Machine-learning estimates, not calculations

[ML-hybrid DFT (HSE06)] tetragonal rutile stannic oxide, Li–Sb complex (Li_Sn–Sb_Sn) (remark: shallow levels aren't counted): acceptor ionization energy (0/1-) = 0.98 eV
[ML-estimated hybrid DFT (HSE06)] 2H-tungsten(IV) selenide, B–Ga complex (B_W–Ga_W) (remark: shallow levels aren't counted): (2-/3-) CTL above the VBM = 1.02 eV